Surrogate-model predictions

| Crystal | Symmetry | System | Theory | Remark | Result |
|---|---|---|---|---|---|
| alpha-quartz SiO2 | P3221 | Li on Si's site next to interstitial Cu | surrogate HSE06 | shallow levels aren't counted | charge-state transition level (0/1−) referenced to the VBM 2.99 eV |
| diamond cubic Si | No. 227 | sodium–bismuth defect pair (Na_{i}–Bi_{Si}) | ML-predicted HSE06 | shallow levels aren't counted | charge-state transition level (2+/1+) referenced to the VBM 0.78 eV |
| monoclinic HfO2 | P21/c | Na on Hf's site next to Sc on Hf's site | ML-HSE06 | shallow levels aren't counted | charge-state transition level (1−/2−) referenced to the VBM 1.25 eV |
| β-Ga2O3 | No. 12 | oxygen–nitrogen defect pair (O_{i}–N_{O}) | ML-predicted HSE06 | shallow levels aren't counted | charge-state transition level (2+/1+) referenced to the VBM 1.83 eV |
| 4H-SiC | - | vanadium-for-silicon substitution complexed with an antimony-for-carbon substitution | ML-HSE06 | shallow levels aren't counted | charge-state transition level (2+/1+) referenced to the VBM 0.78 eV |
| sapphire (Al2O3) | - | vacancy–tantalum defect pair (Va_{O}–Ta_{Al}) | ML-predicted HSE06 | shallow levels aren't counted | charge-state transition level (2+/1+) referenced to the VBM 4.31 eV |
| ordered Hf0.5Zr0.5O2 | No. 7 | beryllium–calcium defect pair (Be_{i}–Ca_{Hf}), an ordered alloy | ML-predicted HSE06 | shallow levels aren't counted | charge-state transition level (0/2−) referenced to the VBM 4.76 eV |